Crystal & Method & Contact potential [eV] \\
\hline
LaMg(111)/V3Si(110) interface & ML-r2SCAN+rVV10 & -1.3 \\